Values estimated by a neural network for real and hypothetical materials (not simulated directly):

## Rh (001)/LiGaO$_{2}$ (010) stack
ML-r2SCAN+rVV10 with HSE06 band edges results
electron barrier height: 1.9 eV

## Er3 Pr1 S6 [P2$_{1}$/m]
ML-r2SCAN results
ΔH$_{f}$: -2.4 eV per atom

## β-Ga$_{2}$O$_{3}$/β-Ga$_{0.5}$Al$_{1.5}$O$_{3}$ heterojunction, strained to β-Al$_{0.75}$Ga$_{1.25}$O$_{3}$ (010)
an ML model of a dielectric-dependent hybrid + spin-orbit coupling results
remark: this method failed a lab check
ΔE$_{v}$ (β-Ga$_{2}$O$_{3}$ relative to β-Al$_{1.5}$Ga$_{0.5}$O$_{3}$): 0.1 eV

## Ni (110)–monolayer ZrS$_{3}$ interface
ML-r2SCAN+rVV10 results
work of separation without relaxation: 3.5 J/m2

## β-In$_{0.25}$Al$_{0.75}$GaO$_{3}$/β-Ga$_{0.75}$Al$_{1.25}$O$_{3}$ heterojunction, strained to β-Al$_{0.25}$Ga$_{1.75}$O$_{3}$ (−201)
an ML model of a dielectric-dependent hybrid + spin-orbit coupling results
remark: this method failed a lab check
ΔE$_{v}$ (β-Al$_{0.75}$In$_{0.25}$GaO$_{3}$ relative to β-Al$_{1.25}$Ga$_{0.75}$O$_{3}$): 0.4 eV

## Gd2 O4 Zn1 [C2/m], neutral oxygen vacancy defect (VO), O-rich growth conditions
ML-r2SCAN results
ΔE$_{f}$: 4.5 eV

## O6 Ti1 V2 [P321]
ML-HSE06 results
predicted band-gap energy: 1.9 eV

## Cl1 Cs3 H12 N12 [R-3m]
ML-r2SCAN results
ΔH$_{f}$: -0.4 eV per atom

## Fm-3m CsF(100) on F-43m CdS(110)
ML-r2SCAN+rVV10 with HSE06 band edges results
ΔE$_{v}$ (CsF relative to CdS): -2.4 eV

## C6 In4 Nb9 [P-3m1], (0001)-oriented surface
ML-r2SCAN results
work function φ: 4.2 eV

## a-TiGeTeSe (atomic ratio Ti:Ge:Te:Se = 23:13:19:45)
ML-r2SCAN+rVV10 results
remark: a learned potential made the glass
formation energy: -0.6 eV per atom

## CoZrHf metallic glass (atomic ratio Co:Zr:Hf = 86:8:6)
ML-r2SCAN results
remark: a learned potential made the glass
formation energy: 0.0 eV per atom

## ZrIr$_{3}$ (100) (Pm-3m) on a Zr$_{5}$Te$_{4}$ (110) (I4/m) substrate
ML-r2SCAN+rVV10 results
remark: this method failed a lab check
work per unit area to separate the interface into two free surfaces: 2.9 J/m2

## Li5 Mo1 O5 [C2/m]
ML-HSE06 results
optical permittivity ε$_{opt}$: 4.0

## Ag2 Ca3 Ga9 [Pmmn]
ML-r2SCAN results
bulk modulus B$_{0}$: 65 GPa

## β-AlGaO$_{3}$/β-Ga$_{0.5}$Al$_{1.5}$O$_{3}$ heterojunction, strained to β-Ga$_{2}$O$_{3}$ (−201)
an ML model of a dielectric-dependent hybrid + spin-orbit coupling results
remark: this method failed a lab check
ΔE$_{c}$ (β-Al$_{1.5}$Ga$_{0.5}$O$_{3}$ relative to β-AlGaO$_{3}$): 0.4 eV

## La1 Nb3 O9 [C2/m], chromium on the lanthanum site (CrLa)
ML-HSE06 results
remark: further charges may be stable
charge-state transition level (+/0) referenced to the VBM: 1.0 eV

## a-Ti$_{18.8}$Hf$_{9.2}$Zr$_{7.4}$O$_{52.3}$N$_{12.3}$
ML-r2SCAN results
remark: a learned potential made the glass
low-frequency dielectric constant: 28

## VPd$_{3}$/BP (110) Schottky junction
ML-r2SCAN results
interfacial energy per unit area (γ$_{int}$): 1.2 J/m2

## PtCr2Zn [Fm-3m], (211) surface
ML-r2SCAN results
work function φ: 4.2 eV

## a-Si$_{22.8}$La$_{7.6}$Ti$_{4.2}$O$_{65.4}$
ML-r2SCAN results
remark: a learned potential made the glass
formation energy: -3.1 eV per atom

## Sn1 Te8 V4 [R3m], (10-17)-oriented surface
ML-r2SCAN+rVV10 results
E$_{surf}$: 0.5 J/m2

## C$_{15}$H$_{11}$CuO$_{2}$S [Cm]
ML-r2SCAN+rVV10 results
CBM effective mass: 5 m_0

## Ge2 Li1 N3 [Pca2$_{1}$], germanium-on-nitrogen antisite defect (GeN)
ML-HSE06 results
remark: further charges may be stable
charge-state transition level (+/0) referenced to the VBM: 1.6 eV